# A fitted model's guesses for materials that may not exist

ML-r²SCAN run on Ca3FeGa3Ge2 in P-62m finished: minimum reflectance of the dip = 50.4 %
ML-r²SCAN run on V5CrNi4 in P4/mmm finished: minimum reflectance of the dip = 51.7 %